A fitted model's guesses for materials that may not exist

S6SnSr5 (#2) by ML-r2SCAN+rVV10 => estimated band-gap energy 2.39 eV
Pb (001) in contact with Al-ended LiAlO2 (101) by ML-r2SCAN+rVV10 (remark: this method failed a lab check) => reversible work per unit area to separate the interface into two free surfaces 0.59 J/m²